| Crystal | Space group | Method | Abbe value |
|---|---|---|---|
| Mg$_{4}$ZrTi$_{5}$O$_{16}$ | P1 | ML-r2SCAN shifted to the HSE06 gap | 27.0 |
| RbCs$_{2}$InCl$_{6}$ | R3 | ML-r2SCAN+rVV10 shifted to the HSE06 gap | 42.3 |
| CuMg$_{4}$O$_{5}$ | P1 | ML-r2SCAN+U shifted to the HSE06 gap | 21.2 |
| Na$_{5}$GdW$_{4}$O$_{16}$ | I4$_{1}$/a | ML-r2SCAN shifted to the HSE06 gap | 39.2 |
| Ca2LaCu2AlO7 | Ima2 | ML-r2SCAN shifted to the HSE06 gap | 9.9 |
| NaAcCr2O8 | I-4m2 | ML-r2SCAN shifted to the HSE06 gap | 17.7 |
| SmOI | P4/nmm | ML-r2SCAN+rVV10 shifted to the HSE06 gap | 27.0 |
| LaIO$_{5}$ | C2/c | ML-r2SCAN shifted to the HSE06 gap | 28.9 |
| MgIn2Br8 | C2/m | ML-r2SCAN+rVV10 shifted to the HSE06 gap | 19.6 |
| AcI$_{2}$F | R3m | ML-r2SCAN+rVV10 shifted to the HSE06 gap | 25.4 |
| Li$_{6}$Ca$_{3}$Nb$_{2}$O$_{11}$ | Pmma | ML-r2SCAN shifted to the HSE06 gap | 35.9 |
| Rb$_{6}$Br$_{5}$F | C2/m | ML-r2SCAN+rVV10 shifted to the HSE06 gap | 41.2 |
| AlTeBr | Pnnm | ML-r2SCAN+rVV10 shifted to the HSE06 gap | 15.1 |
| C$_{14}$H$_{6}$Al$_{2}$K$_{2}$O$_{18}$ | P$\bar{1}$ | ML-r2SCAN+rVV10 shifted to the HSE06 gap | 27.9 |
| FrCsGeBi2PbI12 | P312 | ML-r2SCAN+rVV10 shifted to the HSE06 gap | 6.9 |
| Mg$_{2}$SeS | P6$_{3}$/m | ML-r2SCAN+rVV10 shifted to the HSE06 gap | 22.2 |
| Hf$_{2}$GeO$_{6}$ | P2$_{1}$/c | ML-r2SCAN shifted to the HSE06 gap | 51.1 |
| CaAsO2Br | P21/m | ML-r2SCAN shifted to the HSE06 gap + spin-orbit coupling | 26.4 |
| Ca4NiCo3Ge8O24 | P1 | ML-r2SCAN+U shifted to the HSE06 gap | 39.7 |
| K$_{8}$TiCuSiGeO$_{12}$ | Cm | ML-r2SCAN shifted to the HSE06 gap | 13.2 |
| Ra$_{2}$HgO$_{2}$Cl$_{2}$ | C2/m | ML-r2SCAN+rVV10 shifted to the HSE06 gap | 37.1 |
| RbNa$_{3}$Pa$_{4}$O$_{12}$ | Im$\bar{3}$ | ML-r2SCAN shifted to the HSE06 gap + spin-orbit coupling | 35.3 |
| H$_{30}$C$_{24}$S$_{4}$N$_{5}$O$_{5}$ | P$\bar{4}$3m | ML-r2SCAN+rVV10 shifted to the HSE06 gap | 12.3 |
| Rb3GdBr6 | C2 | ML-r2SCAN+rVV10 shifted to the HSE06 gap | 45.3 |